Rough figures, taken from calculations and perturbed at random

HfZrO4 (space group Pc), Si on the Hf site beside a F_O substitution, an ordered alloy
functional: approximate HSE06
binding energy (positive if they attract) (between neutral defects): 0.66 eV

wurtzite GaN, hydrogen atom at an interstitial site beside beryllium in place of one gallium atom
functional: approximate HSE06
neutral complex dissociation energy: 4.89 eV

β-Si3N4 (space group P63/m), B_Si substitutional defect and substitutional C on the Si site side by side
functional: approximate HSE06
charge-conserving binding energy for B_Si(0) + C_Si(+1) → B_Si–C_Si(+1): 0.77 eV

polar orthorhombic HfO2, La_Hf substitution next to the oxygen vacancy
functional: approximate HSE06
binding energy (positive if they attract) (La_Hf(-1) + v_O(-2) → La_Hf–v_O(-3)): 0.34 eV